Compound & Space group & Functional & Result \\
\hline
orthorhombic Rh$_{2}$AuAs & #26 & ML-r2SCAN meta-GGA & intraband plasma frequency 3.22 eV \\
Ta15Zn3AgHgW12 & Cm & ML-r2SCAN meta-GGA & intraband plasma frequency 3.25 eV \\
tetragonal RhIr$_{2}$Zn & #123 & ML-r2SCAN meta-GGA & intraband plasma frequency 6.69 eV \\
tetragonal ZrPt$_{6}$Cu & #123 & ML-r2SCAN meta-GGA & intraband plasma frequency 4.83 eV \\
Zr5Sc5Ni8GePt & Fmm2 & ML-r2SCAN meta-GGA & intraband plasma frequency 2.36 eV \\
Th6NiC4 & Cmcm & ML-r2SCAN meta-GGA & r2SCAN plasma frequency 2.61 eV \\
tetragonal GeNi$_{4}$ & #87 & ML-r2SCAN meta-GGA & intraband plasma frequency 4.58 eV \\
orthorhombic La$_{3}$Co$_{2}$Ni$_{3}$AgAu & #25 & ML-r2SCAN meta-GGA & intraband plasma frequency 2.17 eV \\
trigonal copper ditelluride & #164 & ML-r2SCAN meta-GGA & intraband plasma frequency 7.46 eV \\
orthorhombic DyGa$_{4}$Sn$_{5}$Ru & #63 & ML-r2SCAN meta-GGA & intraband plasma frequency 3.65 eV \\
orthorhombic CaMg$_{3}$AgSbRh & #62 & ML-r2SCAN meta-GGA & intraband plasma frequency 3.51 eV \\
hexagonal Ba$_{3}$Ag$_{3}$Au$_{2}$ & #189 & ML-r2SCAN meta-GGA & intraband plasma frequency 3.22 eV \\
hexagonal Mn$_{2}$Co$_{3}$As & #194 & ML-r2SCAN meta-GGA & intraband plasma frequency 3.18 eV \\
tetragonal CaLaCu$_{2}$Ge$_{4}$PdPt & #119 & ML-r2SCAN meta-GGA & intraband plasma frequency 4.67 eV \\
cubic Ti$_{2}$ZnFe$_{2}$Ru$_{3}$Au$_{5}$ & #216 & ML-r2SCAN meta-GGA & intraband plasma frequency 2.96 eV \\
cubic NiGaAl & #216 & ML-r2SCAN meta-GGA & intraband plasma frequency 8.46 eV \\
tetragonal La$_{3}$Au$_{2}$In & #123 & ML-r2SCAN meta-GGA & intraband plasma frequency 3.98 eV \\
CaMg2ZnSn & P2/m & ML-r2SCAN meta-GGA & intraband plasma frequency 4.07 eV \\
Y6MgMn2Ge2 & P4/mmm & ML-r2SCAN meta-GGA & intraband plasma frequency 2.09 eV \\
Ni2CuZn3 & P4/mmm & ML-r2SCAN meta-GGA & intraband plasma frequency 6.63 eV \\
orthorhombic Sr$_{3}$Au$_{4}$Ge$_{4}$ & #71 & ML-r2SCAN meta-GGA & intraband plasma frequency 3.93 eV \\
Ir2Sb & P4/nmm & ML-r2SCAN meta-GGA & intraband plasma frequency 4.39 eV \\
V3BeB5 & P-62m & ML-r2SCAN meta-GGA & r2SCAN plasma frequency 4.47 eV \\
monoclinic Ca$_{2}$RhSn$_{2}$ & #12 & ML-r2SCAN meta-GGA & intraband plasma frequency 3.22 eV \\